A fitted model's guesses for possibly hypothetical materials.

crystal	symmetry	system	method	remark	result
Zn4Ga3Cu	P4/mmm	-	ML-PBEsol	-	bulk modulus B$_{0}$ 85 GPa
Ga4SiO8	C2/m	neutral O vacancy, O-rich	ML-r2SCAN	-	formation energy E$_{f}$ 4.20 eV
La3TiAl8	R3m	(11-20) surface	ML-PBEsol	-	vacuum work function 3.82 eV
CaFe2O4-type BaGd$_{2}$O$_{4}$	-	-	ML-r2SCAN+rVV10	-	modulus of elasticity in shear 60 GPa
amorphous Si$_{31}$Mg$_{4.6}$Sc$_{2.7}$O$_{43.8}$N$_{17.9}$	-	-	ML-HSE06	a learned potential made the glass	predicted gap with tail states 4.40 eV
Ti$_{7}$O$_{35}$Te$_{12}$	Cmmm, no. 65	-	ML-r2SCAN	-	predicted band gap 1.17 eV
Al$_{2}$Rh$_{2}$InSb	I$\bar{4}$2d, no. 122	-	ML-HSE06	-	predicted band gap 0.00 eV
rhombohedral MgPdF$_{6}$(01$\bar{1}$2) on cubic Si(110), lattice match 2	-	-	ML-r2SCAN+rVV10 with HSE06 band edges	-	valence band discontinuity ΔE$_{v}$ (positive if higher in MgPdF$_{6}$) -3.06 eV
Ag$_{7}$Zn$_{2}$Ga$_{2}$	Imm2, no. 44	V$_{\mathrm{Ga}}$ migration, path: the easiest	ML-r2SCAN on a learned potential's paths	-	diffusion barrier 0.77 eV
amorphous La$_{26.9}$Si$_{15.1}$O$_{33.1}$N$_{25}$	-	-	ML-r2SCAN with HSE06's shift	a learned potential made the glass; this method failed a lab check	predicted Tauc bandgap E$_{g}$ 3.53 eV
amorphous Si64Al28Mg8 oxide	-	-	ML-r2SCAN	a learned potential made the glass	static dielectric constant 5.10
strontium zinc oxide	I$\bar{4}$2d, no. 122	O$_{\mathrm{Zn}}$ center	ML-HSE06	further charges may be stable	(0/+) thermodynamic transition level above the valence band edge 0.90 eV
film of orthorhombic RuSb$_{2}$(010) on GaSe(0001) [P6$_{3}$/mmc]	-	-	ML-r2SCAN+rVV10	this method failed a lab check	work of separation (WoS) 0.25 J/m^2
TlSn$_{2}$Se$_{3}$	Immm, no. 71	-	ML-r2SCAN+rVV10	-	predicted band gap 0.00 eV
Sr5Si3 on β-Ga2O3(010)	-	-	ML-r2SCAN	-	interfacial energy γ -0.98 J/m^2
amorphous In$_{17.3}$Sn$_{11.7}$Ga$_{8.7}$O$_{62.3}$	-	-	ML-r2SCAN	a learned potential made the glass	static dielectric constant 14.9
Hf$_{3}$W	Fm$\bar{3}$m, no. 225	hafnium–tungsten anti-site defect pair, charge: 0	ML-r2SCAN	-	ΔE for site exchange of a nearby atom pair -0.08 eV
amorphous Y$_{17.8}$Zr$_{9.6}$Ti$_{4.8}$Lu$_{4.8}$O$_{62.9}$	-	-	ML-r2SCAN with HSE06's shift	a learned potential made the glass; this method failed a lab check	predicted Tauc bandgap E$_{g}$ 4.57 eV
ZnPt$_{2}$O$_{4}$	Cc, no. 9	-	ML-r2SCAN	-	modulus of elasticity in shear 58 GPa
Cs2MnO4	Pnma	-	ML-r2SCAN+U	-	m$_{h}$* 9.0 mₑ
Cs4TiO4	P-1	-	ML-HSE06	-	predicted band gap 4.27 eV
Fe(110) deposited on B-terminated TiB$_{2}$(0001)	-	-	ML-r2SCAN+rVV10	this method failed a lab check	interfacial cleavage energy 5.55 J/m^2
amorphous Al52Zr25Ba23 oxide	-	-	ML-r2SCAN with HSE06's shift	a learned potential made the glass; this method failed a lab check	predicted Tauc bandgap E$_{g}$ 5.52 eV
In$_{0.25}$Al$_{0.375}$Ga$_{0.375}$As/ZnS heterojunction, strained to In$_{0.3125}$Ga$_{0.6875}$As (001)	-	-	ML-HSE06 with spin–orbit coupling	this method failed a lab check	valence band discontinuity ΔE$_{v}$ (positive if higher in In$_{0.25}$Al$_{0.375}$Ga$_{0.375}$As) 1.01 eV